# Machine-learning estimates

Ni$_2$PtS$_2$ (space group No. 86) by ML-r2SCAN meta-GGA => S-wave velocity V$_S$ 2.40 km/s
Mg3Cu8Pd (space group P6/mmm) by ML-r2SCAN meta-GGA => average sound velocity 2.81 km/s